Surrogate-model predictions:

1. tetragonal Ti3FeRu2 (space group P4/mmm, #123): ML-r²SCAN bulk modulus (K) 200 GPa
2. SrAg6Sn6 (space group Immm): ML-r²SCAN bulk modulus (K) 66 GPa
3. rhombohedral Mg4Ni2Pd15Rh2Au (space group R-3m, #166): ML-r²SCAN bulk modulus (K) 155 GPa
4. tetragonal LaCrCoSi2 (space group I-4m2, #119): ML-r²SCAN bulk modulus (K) 95 GPa
5. Sc5ZnBi (space group P4/mmm): ML-r²SCAN bulk modulus (K) 65 GPa
6. trigonal SnBi6Te7P2Se6 (space group P-3m1, #164): ML-r²SCAN+rVV10 bulk modulus (K) 29 GPa
7. tetragonal Tc2Ni3PtGe4 (space group P-4m2, #115): ML-r²SCAN bulk modulus (K) 195 GPa
8. trigonal Tb3ZrN2Te2 (space group P3m1, #156): ML-r²SCAN bulk modulus (K) 112 GPa
9. orthorhombic Rh3Zn2Si (space group Cmmm, #65): ML-r²SCAN bulk modulus (K) 216 GPa
10. tetragonal MgCa3 (space group I4/mmm, #139): ML-r²SCAN bulk modulus (K) 21 GPa
11. rhombohedral LiCo3(HSeO3)6(SeO3)2 (space group R-3, #148): ML-r²SCAN+U bulk modulus (K) 35 GPa
12. orthorhombic ScIn3 (space group Pnma, #62): ML-r²SCAN bulk modulus (K) 62 GPa
13. monoclinic Y2RuMnGa (space group P2_1/c, #14): ML-r²SCAN bulk modulus (K) 81 GPa
14. tetragonal La2Ag4CuSn3 (space group P-4m2, #115): ML-r²SCAN bulk modulus (K) 76 GPa
15. triclinic Ag6SeSI2 (space group P1, #1): ML-r²SCAN bulk modulus (K) 30 GPa
16. tetragonal Zr4Mn4Si7 (space group I4/mmm, #139): ML-r²SCAN bulk modulus (K) 141 GPa
17. monoclinic ethylenediammonium tetrachlorocadmate (space group P2_1/c, #14): ML-r²SCAN+rVV10 bulk modulus (K) 24 GPa
18. ScPt2Sn (space group Fm-3m): ML-r²SCAN bulk modulus (K) 157 GPa
19. rhombohedral Ag3MnSc3Se8 (space group R-3m, #166): ML-r²SCAN bulk modulus (K) 58 GPa
20. monoclinic Ga2Al5 (space group C2/m, #12): ML-r²SCAN bulk modulus (K) 81 GPa
21. tetragonal LaPdZnAl2 (space group I4/mcm, #140): ML-r²SCAN bulk modulus (K) 89 GPa
22. laurionite-type lead hydroxybromide: ML-r²SCAN bulk modulus (K) 27 GPa
23. monoclinic Rb2Zr3Sc6Ge9Bi6O34 (space group C2/c, #15): ML-r²SCAN bulk modulus (K) 45 GPa
24. monoclinic Pt2RhAl4 (space group P2/m, #10): ML-r²SCAN bulk modulus (K) 175 GPa
25. tetragonal MnNi5S (space group P4/mmm, #123): ML-r²SCAN bulk modulus (K) 179 GPa
26. orthorhombic Sc5As4Se (space group Immm, #71): ML-r²SCAN bulk modulus (K) 91 GPa
27. cubic HfNb2O7 (space group Pa-3, #205): ML-r²SCAN bulk modulus (K) 84 GPa
28. Zn4GeC3 (space group Pm): ML-r²SCAN bulk modulus (K) 104 GPa
29. trigonal Na2ZnIn2NiF12 (space group P312, #149): ML-r²SCAN+U bulk modulus (K) 50 GPa
30. trigonal NiCuAs2 (space group P-3m1, #164): ML-r²SCAN bulk modulus (K) 121 GPa
31. monoclinic LaY5P6 (space group C2/m, #12): ML-r²SCAN+rVV10 bulk modulus (K) 88 GPa
32. hexagonal Sc13Sn3Mo2C9Se3 (space group P-6m2, #187): ML-r²SCAN bulk modulus (K) 122 GPa